Estimates from a network trained on simulations for known or invented materials (not calculations)

ML-r2SCAN+rVV10 with HSE06 band edges predicts that CdGeAs2 (110) with a hexagonal La (0001) overlayer (remark: this method failed a lab check) has an electron injection barrier of -0.11 eV.